Ag2FeBSe4 (I-4) by ML-r²SCAN => phonon free energy F_ph(298 K) -31 meV per atom
Ir1 Mo6 O45 Sb1 Sn1 Tc6 (Pmc21, No. 26) by ML-r2SCAN+U => phonon free energy F_ph(298 K) 43 meV per atom